* Zn₂As₂O₇ (space group No. 2): ML-DFT-HSE06 estimated energy band gap 3.9 eV
* MgNiV(AsO₄)₂F₂ (space group No. 2): ML-DFT-HSE06 estimated energy band gap 3.2 eV
* SrCl₂ (space group No. 205): ML-PBE0 estimated energy band gap 7.3 eV
* C₁₂F₄₄N₄O₁₆P₄ (space group No. 2): ML-DFT-HSE06 estimated energy band gap 3.9 eV
* Tl2AgFeF6 (space group R-3): ML-DFT-HSE06 estimated energy band gap 3.5 eV
* Rb₂AlH₄F (space group No. 123): ML-DFT-HSE06 estimated energy band gap 3.7 eV
* KBaP3O9 (space group P-1): ML-DFT-HSE06 estimated energy band gap 7.3 eV
* YHfONTe (space group No. 164): ML-DFT-HSE06 estimated energy band gap 0.2 eV
* Ca₅O(O₂)₄ (space group No. 12): ML-DFT-HSE06 estimated energy band gap 4.9 eV
* NaLi₆TlCuF₁₃ (space group No. 216): ML-DFT-HSE06 estimated energy band gap 3.5 eV
* CaTeF₆ (space group No. 148): ML-DFT-HSE06 estimated energy band gap 5.6 eV
* Ga₂P₃O₉F₃ (space group No. 176): ML-DFT-HSE06 estimated energy band gap 7.3 eV